Machine-learning estimates, not calculations

{"compound": "R-3c Ga2O3(01-12) on Cmc21 Ca3Ti2O7(110)", "method": "ML-r²SCAN+rVV10", "work of separation [J/m²]": 1.9}
{"compound": "P-62m Pd2Si (0001) grown on P6/mmm SrAg5 (0001)", "method": "ML-r²SCAN+rVV10", "work of separation [J/m²]": 2.3}
{"compound": "P21/m MoTe2 (001) grown on Pmmm KAuO2 (010)", "method": "ML-r²SCAN+rVV10", "remark": "this method failed a lab check: work of separation", "work of separation [J/m²]": 0.2}
{"compound": "P21/m ZrTe3 (001) grown on Fm-3m Al (100)", "method": "ML-r²SCAN+rVV10", "work of separation [J/m²]": 0.6}
{"compound": "Pm-3m TiIr3 (111) grown on P-3m1 CaO2H2 (0001)", "method": "ML-r²SCAN+rVV10", "remark": "this method failed a lab check: work of separation", "work of separation [J/m²]": 0.6}
{"compound": "Fm-3m Au(110) on I-42m Cu2ZnSiTe4(001)", "method": "ML-r²SCAN+rVV10", "remark": "this method failed a lab check: work of separation", "work of separation [J/m²]": 1.2}
{"compound": "P4/mmm FePt (100) grown on P213 ZrOS (110)", "method": "ML-r²SCAN+rVV10", "remark": "this method failed a lab check: work of separation", "work of separation [J/m²]": 1.7}
{"compound": "P6/mmm La10Si8O3 (10-10) grown on I-42d CuBSe2 (110)", "method": "ML-r²SCAN+rVV10", "remark": "this method failed a lab check: work of separation", "work of separation [J/m²]": 1.1}
{"compound": "P63/mmc Ti2InN(0001) on Pmn21 Cu2HgSiS4(010)", "method": "ML-r²SCAN+rVV10", "remark": "this method failed a lab check: work of separation", "work of separation [J/m²]": 3.2}
{"compound": "Fm-3m Ag (110) grown on Fm-3m SnTe (111)", "method": "ML-r²SCAN+rVV10", "remark": "this method failed a lab check: work of separation", "work of separation [J/m²]": 1}
{"compound": "I4/mmm Th2N2Te (101) grown on R-3m KPrO2 (0001)", "method": "ML-r²SCAN+rVV10", "work of separation [J/m²]": 0.6}
{"compound": "P6/mmm TiB2 (10-11) grown on P63mc ZnO (10-10)", "method": "ML-r²SCAN+rVV10", "remark": "this method failed a lab check: work of separation", "work of separation [J/m²]": 2.1}